Learned estimates of DFT results for materials that may not exist (not calculations)

Compound; Theory; Remark; Work of separation [J/m²]
cubic LaMg(100)/cubic ZrRu(110) stack; ML-r²SCAN+rVV10; this method failed a lab check; 2.4
Fm-3m Ag(100) on P-421m AgYTe2(100); ML-r²SCAN+rVV10; this method failed a lab check; 0.9
Pm-3m BaZrO3(110) on Fm-3m CaS(100); ML-r²SCAN+rVV10; this method failed a lab check; 0.8
cubic LaB6(111)/B3 CaS(110) stack; ML-r²SCAN+rVV10; this method failed a lab check; 0.7
antifluorite Rh2P(111)/orthorhombic GeS(100) stack; ML-r²SCAN+rVV10; this method failed a lab check; 1.3
cubic ZrMo2(111)/anosovite-type Ta3N5(001) stack, lattice match 2; ML-r²SCAN+rVV10; this method failed a lab check; 4.1
cubic Cu3TaSe4(100)/cubic MgAl2O4(100) stack; ML-r²SCAN+rVV10; this method failed a lab check; 0.9
CrB-type NiB(010)/triclinic HfZrO4(001) [baddeleyite (001)] stack, lattice match 2; ML-r²SCAN+rVV10; this method failed a lab check; 1.1